crystal; symmetry; system; functional; defect formation energy [eV]
VNi15Al4; R-3m; neutral Ni vacancy, Ni-rich; ML-r2SCAN meta-GGA; 1.4
SmPd3N4; Pm-3n; neutral N vacancy, μ_N at the N-rich limit; ML-r2SCAN meta-GGA; -0.1
Fe2NbV3(PO4)6; P-1; neutral Nb vacancy, μ_Nb at the Nb-rich limit; ML-r2SCAN+U; 8.6
S6H8CdCl2N2; P21/m; neutral N vacancy, N-rich; ML-r2SCAN+rVV10; 1.6
Gd6Al2SiS14; P3; neutral S vacancy, S-rich; ML-r2SCAN+rVV10; 3.1
SmMgB8Pt8; P-4m2; neutral Sm vacancy, μ_Sm at the Sm-rich limit; ML-r2SCAN meta-GGA; 4.1
In3Al2Se7; P3; neutral Se vacancy, Se-rich; ML-r2SCAN+rVV10; 1.5
F4AlZr3; P6_3/mmc; neutral Zr vacancy, μ_Zr at the Zr-rich limit; ML-r2SCAN meta-GGA; 2.2
HfTi4N6; Cmcm; neutral N vacancy, μ_N at the N-rich limit; ML-r2SCAN meta-GGA; 2.7
Na2VO3; Pnma; neutral Na vacancy, μ_Na at the Na-rich limit; ML-r2SCAN meta-GGA; 2.1
V3Ni20Si6; Fm-3m; neutral vanadium vacancy, μ_V at the V-rich limit; ML-r2SCAN meta-GGA; 1.4
Sr3Sc6Ta3Zn2O11; F-43m; neutral Ta vacancy, Ta-rich; ML-r2SCAN meta-GGA; 0.9
La4Sn2C; I4/mmm; neutral C vacancy, C-rich; ML-r2SCAN meta-GGA; 0.6
Ag2SiS3; Cc; neutral S vacancy, μ_S at the S-rich limit; ML-r2SCAN+rVV10; 1.9
InGa3Te2S12; P321; neutral Te vacancy, Te-rich; ML-r2SCAN meta-GGA; 1.6
bismuth orthoborate; Pna2_1; neutral B vacancy, μ_B at the B-rich limit; ML-r2SCAN meta-GGA; 8.5
ZrTiC; R3m; neutral Ti vacancy, μ_Ti at the Ti-rich limit; ML-r2SCAN meta-GGA; 4.4
Ca2SnGeO6; P21/c; neutral O vacancy, O-rich; ML-PBE0; 4.6
Ir3InN; Pm-3m; neutral N vacancy, μ_N at the N-rich limit; ML-r2SCAN meta-GGA; -0.1
hafnium dichloride; R3m; neutral Cl vacancy, μ_Cl at the Cl-rich limit; ML-r2SCAN+rVV10; 4.4
Y2GaTe; P6_3/mmc; neutral Ga vacancy, μ_Ga at the Ga-rich limit; ML-r2SCAN meta-GGA; 1.9
YCu2Ge2; I4/mmm; neutral Cu vacancy, Cu-rich; ML-r2SCAN meta-GGA; 0.7
KBaGeNbO6; F-43m; neutral Ge vacancy, μ_Ge at the Ge-rich limit; ML-r2SCAN meta-GGA; 9.6
Zr7Ta9C16; P-1; neutral Ta vacancy, μ_Ta at the Ta-rich limit; ML-r2SCAN meta-GGA; 4.8